Output of a DFT surrogate for real and hypothetical materials (not simulated directly)

With ML-DFT-r2SCAN, we obtain for NaAl2As3 (space group P63mc) a hole effective mass mp* of 0.7 m_e. Calculations on Ag5V2O8 (space group P1) with ML-r²SCAN+U yield a hole effective mass mp* of 4 m_e. With ML-r²SCAN+U, we obtain for Ni2Al6O11 (space group P-3) a hole effective mass mp* of 8 m_e. Calculations on La16Sn3GeSe16O16 (space group C2/m) with ML-DFT-r2SCAN yield a hole effective mass mp* of 1.7 m_e. With ML-DFT-r2SCAN, we obtain for Ba3V2GaCuO10 (space group P-1) a hole effective mass mp* of 12 m_e. With ML-r²SCAN+rVV10, we obtain for C24H24CuSb6O8S2 (space group P-1) a hole effective mass mp* of 9 m_e. Calculations on Rb2S5 (space group P212121) with ML-r²SCAN+rVV10 yield a hole effective mass mp* of 6 m_e. With ML-r²SCAN+rVV10, we obtain for Ir6H16Ag2Cl4S2 (space group Fd-3) a hole effective mass mp* of 2.8 m_e. Calculations on Mg2Mn2O2SeS (space group Cm) with ML-DFT-r2SCAN yield a hole effective mass mp* of 2.3 m_e. Calculations on cubic elpasolite Cs2KInCl6 with ML-r²SCAN+rVV10 yield a hole effective mass mp* of 3.0 m_e. Calculations on Cs4SnTe4 (space group P-43n) with ML-r²SCAN+rVV10 yield a hole effective mass mp* of 4 m_e. With ML-r²SCAN+rVV10, we obtain for NaLaPo2 (space group R-3m) a hole effective mass mp* of 0.7 m_e. With ML-r²SCAN+rVV10, we obtain for Ba2PH (space group P21/c) a hole effective mass mp* of 1.2 m_e. Calculations on K2US4 (space group I4/mmm) with ML-HSE06+SOC yield a hole effective mass mp* of 0.9 m_e. With ML-r²SCAN+rVV10, we obtain for Cs7O2Cl3 (space group I4/mmm) a hole effective mass mp* of 1.6 m_e. Calculations on TiTeSe4 (space group P2/m) with ML-r²SCAN+rVV10 yield a hole effective mass mp* of 0.24 m_e. Calculations on Y(WO3)F (space group P21/m) with ML-DFT-r2SCAN yield a hole effective mass mp* of 4 m_e. Calculations on Cu3Sc2IrO6 (space group Cmmm) with ML-r²SCAN+U yield a hole effective mass mp* of 2.3 m_e. With ML-r²SCAN+rVV10, we obtain for MgZnS2 (space group Pm) a hole effective mass mp* of 1.2 m_e. With ML-r²SCAN+U, we obtain for Ca3Tl(BO3)3 (space group P4) a hole effective mass mp* of 8 m_e. Calculations on Na3LiY3Tl2Cl15 (space group C2/c) with ML-r²SCAN+rVV10 yield a hole effective mass mp* of 4 m_e. With ML-r²SCAN+rVV10, we obtain for C10H11CrN4O3S (space group P-1) a hole effective mass mp* of 12 m_e. With ML-r²SCAN+U+rVV10, we obtain for CaF3 (space group C2/m) a hole effective mass mp* of 6 m_e. With ML-r²SCAN+rVV10, we obtain for P11I9ClN2 (space group P-1) a hole effective mass mp* of 3 m_e.